Throughout this document, values are a machine-learned model's estimates of what the named functional would produce, not calculations or measurements. Some random noise has been added.

The surrogate HSE06 value of the defect-defect binding energy for monolayer WSe2 with the Ru adatom sitting right next to an adsorbed Hf atom (remark: all defects neutral) is about 2.1 eV.
Estimated neutral-state binding energy for the nearest-neighbour configuration of Zn on the Al sublattice and the Ag_Al substitutional defect in wurtzite AlN (surrogate HSE06): about 0.9 eV.
With exchange and correlation described by surrogate HSE06, the binding energy for the Ru_i defect next to Sn at a site normally held by Al in α-Al2O3 (remark: all defects neutral) is -0.24 eV.
For the binding energy (drop in energy from two distant neutral defects to one neutral pair) of the Sr vacancy directly beside an extra Ti atom between lattice sites in SrTiO3 (I4/mcm), surrogate HSE06 yields 6.9 eV.
The pair stabilization energy (energy saved by combining two neutral defects into a neutral complex) for the nearest-neighbour pair of substitutional F on the O site and Sr occupying one Ge site in quartz-type GeO2, according to surrogate HSE06, is 5.6 eV.
The pair binding energy (neutral charge states, negative if unbound) for the nearest-neighbour configuration of interstitial Ta and one S atom in place of a host N atom in bulk hexagonal BN, according to surrogate HSE06, is 1.3 eV.
For the neutral binding energy (referenced to the two isolated neutral defects, positive if pairing is favoured) of a complex of the vanadium-on-Mo substitution and one W atom in place of a host Mo atom at nearest-neighbour separation in MoS2 (P63/mmc), surrogate HSE06 yields 0.3 eV.
Question: For an interstitial Nb atom and a single O atom replacing Te on neighbouring sites in CdTe, what is the pair binding energy (neutral charge states, negative if unbound) in surrogate HSE06? Answer: 2.38 eV.
In this work, the pair binding strength (energy by which the neutral pair lies below its separate neutral constituents) for a pair of adjacent defects in 4H-SiC comprising an interstitial Ta atom and one Mo atom in an interstitial position at the surrogate HSE06 level is 2.5 eV.
Checked the surrogate HSE06 pair binding energy (neutral charge states, negative if unbound) for Y occupying one Ga site next to O substituting for As in zinc-blende GaAs and got 1.79 eV.
Next is the 1NN complex of an empty Hf lattice site with the Li_Hf substitutional defect in polar orthorhombic HfO2, where surrogate HSE06 puts the binding energy (energy released when two neutral defects form a neutral pair) at -0.1 eV.
[surrogate HSE06] The defect-pair binding energy for the nearest-neighbour configuration of one Si atom in place of a host Se atom and an extra N atom on the monolayer in monolayer WSe2 (remark: all defects neutral) is 3.0 eV.
The entry for a vacancy left by a missing S atom and the Si-on-W substitution in adjacent positions in the monolayer WS2 lattice records the surrogate HSE06 pair dissociation energy (energy needed to split the neutral pair into isolated neutral defects) as about 1.6 eV.
We consider the 1NN complex of Zn on the Si sublattice with Bi occupying one C site in 4H-SiC, for which the surrogate HSE06 binding energy (cost of moving the two defects far apart, all species neutral) is 3.7 eV.
Question: For the Pt-on-Al substitution and the Zr_i defect side by side in wurtzite AlN, what is the binding energy (neutral pair relative to its separate neutral parts, positive if bound) in surrogate HSE06? Answer: 4.8 eV.
With the surrogate HSE06 functional, the pair binding energy for an interstitial Ru atom immediately neighbouring the Li_i defect in GeO2 (P3121) (remark: all defects neutral) works out to about 0.64 eV.
Turning to Ta at a site normally held by Al in the first coordination shell of one Br atom in place of a host As atom in zinc-blende AlAs, the surrogate HSE06 neutral-state binding energy amounts to about 0.2 eV.
[surrogate HSE06] The binding energy (drop in energy from two distant neutral defects to one neutral pair) for a pair of adjacent defects in GaP comprising one Sc atom in an interstitial position and an interstitial Ag atom is 0.44 eV.
